Estimates, from a fitted model

# ML-estimated band gap [eV]; ML-estimated enthalpy of formation [eV/atom]
Sb₀.₉₆Bi₀.₀₄OI 2.08 -0.94
Si2.1Sn0.9N4 3.51 -0.83
Zn₃Al₂C₆O₁₇.₈S₀.₂ 6.05 -1.93
Ga₃₂Pd₆S₂₁ 1.66 -0.71
GdAl0.85Ga0.15O3 6.76 -3.61
K₆Ta₂.₅₃Nb₁.₄₇S₂₅ 1.98 -0.91
Ga0.27Sb1.73S3 1.64 -0.36
BaHo₂P₂PtO₁₁ 2.76 -2.88
IrGe₃P₃ 1.30 -0.44
AgMgP 0.84 -0.42
CaCu3Pt4S12 0.84 -0.52
K2MgGe3O8 5.31 -2.23
P₂Pb₂O₅ 3.92 -1.91
BaEuCoS4 1.05 -1.68
CaN₇Si₄Y 4.83 -1.49
Ga₂Na₃O₄ 4.31 -2.05
Y0.4Gd0.6FeO3 2.00 -2.84
SiTeO 2.92 -1.46
Ga₀.₄In₀.₆Ta₄Se₈ 0.12 -0.87
RbMgBiSe3 1.25 -0.98
Tl2FeSiAs2S7 1.51 -0.48
Ru0.79Ir0.21Se2 0.73 -0.54
Ca3Ni2(BrO2)2 (I4/mmm) 2.47 -2.30
DyNa₃Br₆ (P2₁/c) 4.91 -1.97